# Estimates from a network trained on simulations for known or invented materials

Formula  Symmetry  Case  Functional  Remark  Result
Bi1 C2 S1 Zr4  No. 187  (10-11) surface  ML-BEEF-vdW, on RPBE's structures  -  BEEF-vdW-computed energy of adsorption for CO -1.94 eV
Cs12 Cu1 O24 Ti6 Zn2  No. 129  -  ML-r²SCAN+U  -  effective mass of a hole (m*h) 5.8 m0
Al-terminated Ti2AlC(0001)–Ga(010) interface  -  -  ML-r²SCAN+rVV10  this method failed a lab check  W_sep 2.06 J/m²
Bi1 Li1 O6 S1 Zn1  No. 62  at T = 300 K  ML-r2SCAN meta-GGA  -  isotopically pure κph 1.36 W/(m·K)
film of IrGa on Ge(001)  -  -  ML-r²SCAN with HSE06 band edges  this method failed a lab check  n-type Schottky barrier height 0.61 eV
Ag1 Fe2 Ga1 S4  No. 31  neutral sulfur vacancy, S-rich  ML-r2SCAN meta-GGA  -  ΔEf 2.94 eV
F48 Mg1 Sn8 Sr7  No. 225  -  ML-r2SCAN meta-GGA  -  static dielectric constant 5.05
amorphous Si0.84Y0.16ON0.613  -  -  ML-r2SCAN meta-GGA  a learned potential made the glass  predicted energy gap including band tails 3.54 eV
amorphous Nb60Ti23Te14Si3 oxide  -  -  ML-r²SCAN+rVV10  a learned potential made the glass  energy of formation -2.72 eV/atom
Co2 Sb2 Sc1 Ta1  No. 158  (11-20) surface  ML-r²SCAN+rVV10  -  IP 4.22 eV
Co2FeAl(110) (Fm-3m)/PbS(100) (Fm-3m) interface  -  -  ML-r²SCAN+rVV10 with HSE06 band edges  this method failed a lab check  n-type Schottky barrier height -0.06 eV
Ca2 O7 V2  No. 15  (11-1) surface  ML-r2SCAN meta-GGA  -  surface formation energy 0.63 J/m²
Ag4AlPd  P4/mmm  -  ML-r2SCAN meta-GGA  -  incompressibility 115 GPa
Bi2 O15 Zr6  No. 7  -  ML-r2SCAN meta-GGA  -  formation energy from the elements -3.18 eV/atom
β-Al0.5In0.5GaO3/β-Al2O3 on β-Al1.25In0.5Ga0.25O3(001)  -  -  an ML model of a dielectric-dependent hybrid + spin-orbit coupling  this method failed a lab check  VBM of β-Al0.5In0.5GaO3 relative to β-Al2O3 0.53 eV
Mn2 O3  No. 148  (01-12) surface  ML-r²SCAN+U  -  surface formation energy 1.00 J/m²